Estimates from a network trained on simulations (not simulated directly)

Within ML-r2SCAN, monoclinic Mn2Pd3Sn (C2/m) is found to have an elastic modulus of 116 GPa.